Estimates, from a fitted model

For each compound: ML-estimated incompressibility [GPa]; ML-estimated Young's modulus [gigapascals]; ML-estimated formation enthalpy [eV atom⁻¹]; ML-estimated highest phonon frequency [THz]
ordered YbAs$_{0.5}$P$_{1.5}$: 73, 106, -1.02, 11.7
Nb$_{5}$B$_{6}$: 271, 508, -0.84, 21.5
Ce$_{3}$Mg$_{0.06}$Ga$_{0.94}$O$_{0.87}$: 67, 89, -1.39, 10.1
EuCoSi$_{3}$: 95, 163, -0.58, 12.2
Ca$_{2}$Ni$_{4}$MoRh$_{8}$: 177, 209, -0.18, 8.52
NaC$_{3}$: 38.9, 50, 0.16, 70.1
Nb$_{2}$NO: 262, 353, -1.65, 18.2
Sr$_{3}$Pb$_{5}$: 32.4, 38.9, -0.54, 3.85
Ti4NiCu3O12: 169, 206, -2.37, 22.7
Ce$_{2}$Fe$_{2}$O$_{7}$ (space group Fd$\bar{3}$m): 184, 202, -2.82, 19.0
BaRh2Bi2: 55, 59, -0.52, 5.60
Si0.78Ge0.22C: 218, 429, -0.28, 26.5
KAs$_{2}$: 18.2, 23.0, -0.41, 8.68
Pm$_{0.98}$Yb$_{0.02}$ (space group Im$\bar{3}$m): 33.4, 41.8, -0.01, 3.74
CaTm6O10: 153, 184, -3.88, 19.5
NiAsO: 138, 176, -0.83, 14.7
B2Ir (space group P6/mmm): 309, 274, -0.12, 24.4
Ta0.6V0.4S3: 31.9, 51, -0.87, 17.1
FeBr3O9: 33.0, 44.8, -0.25, 26.7
LiBiTe2: 30.4, 42.5, -0.54, 6.09
Ta$_{0.21}$W$_{0.79}$C: 393, 601, -0.28, 21.7
Yb$_{2}$Hf$_{2}$O$_{7}$ (space group Fd$\bar{3}$m): 188, 253, -3.79, 22.5
CrSiSe$_{3}$: 42.2, 55, -0.63, 16.9
Li$_{2}$AlO$_{3}$: 87, 134, -2.75, 23.7
NiCoInCu: 141, 129, -0.02, 7.36
LuMn4Al7.2Ga0.8: 108, 183, -0.33, 11.8
AlTlTe$_{2}$: 23.0, 36.2, -0.52, 10.3
BaFe$_{2}$As$_{1.9}$P$_{0.1}$: 70, 101, -0.64, 8.79
Cs$_{2}$MgSe$_{2}$H$_{8}$O$_{12}$: 21.7, 29.6, -1.37, 74.6
K$_{1.4}$Na$_{0.6}$MgTi$_{2}$O$_{6}$: 82, 116, -2.94, 25.3
CRu: 314, 399, 0.11, 17.5
Ni$_{0.71}$Au$_{0.29}$: 179, 161, 0.01, 7.86